monoclinic NpSnBr6 in C2/m, no. 12 by ML-r2SCAN+rVV10 => hole effective mass m_h* 0.88 m_e
orthorhombic RbLiPuS3 in Cmcm, no. 63 by ML-r2SCAN+rVV10 => hole effective mass m_h* 2.13 m_e
La2InO4 in C2/m by ML-DFT-HSE06 => hole effective mass m_h* 2.23 m_e
triclinic K9Ac3Si12O32F2 in P-1, no. 2 by ML-DFT-r2SCAN => hole effective mass m_h* 21.3 m_e